The numbers that follow are not calculations or measurements: all are machine-learned estimates of what the specified method would give. Some random noise has been added.

The ML-estimated r2SCAN+rVV10 value of the separation energy per unit area (after relaxation, impurity kept on the side that minimizes the energy) for the Tl(0001)/MnP-type PtSi(011) interface with Cl at 3.4 atoms per nm² (remark: this method has passed no lab check, and failed one on pairs that react) is 1.0 J/m2.
In ML-estimated r2SCAN, the work of separation (relaxed, with the impurity staying on whichever surface gives the lower energy) associated with Ga(010) in contact with molybdenum disilicide-type WSi2(101) across an interface containing Cl at a dose of 1.4e15 cm^-2 (remark: not checked against measurements) is 1.3 J/m2.
ML-estimated HSE06 puts the interstitial-to-cluster binding energy for Ni at an interstitial site attached to a complex of one vacancy and two Si on adjoining lattice sites in germanium (remark: all defects neutral) at about 3.8 eV.
Modelling the W_i defect where Er meets Si(001) (remark: an idealized interface) with ML-estimated r2SCAN, one finds that the dopant segregation energy (positive if the dopant prefers the semiconductor interior to every interface site) is about -2.1 eV.
For the association energy (energy released on pairing, with all species neutral) for a single W atom replacing B in the first coordination shell of one Pt atom in an interstitial position in BN (P63/mmc), the ML-estimated HSE06 value is 2.04 eV.
With exchange and correlation described by ML-estimated r2SCAN, the relaxed separation energy per unit area for a layer of Ru(0001) on a substrate of MnP-type IrSi(011) with F impurities at 8.3e14 cm⁻² sandwiched between them (remark: not checked against measurements) is about 0.0 J/m2.
The ML-estimated HSE06 result for the pair binding energy (neutral charge states, negative if unbound) of the Ni_W substitutional defect directly beside an added Ru atom on top of the layer in monolayer WSe2 is 3.44 eV.
Entry for Si containing substitutional H and the Cl interstitial as nearest neighbours: ML-estimated HSE06 binding energy (neutral pair relative to its separate neutral parts, positive if bound) = 2.9 eV.
The relaxed film-substrate work of separation that ML-estimated r2SCAN+rVV10 assigns to corundum-type Al2O3(11-20) coated with Ta(110), with an amount of S equivalent to 0.20 ML at the boundary (remark: this method failed a lab check: a work of adhesion's change between two substrates) is 1.1 J/m2.
The ML-estimated HSE06 result for the binding energy (drop in energy from two distant neutral defects to one neutral pair) of W at a site normally held by Ge in the first coordination shell of one Cu atom in an interstitial position in SiGe is 2.8 eV.
Going by ML-estimated r2SCAN, the segregation energy for an interface between V5Si3 (relaxed from COD 1539602) and SiGe(001) containing S at an interstitial site (remark: an idealized interface) should be about -3.14 eV.
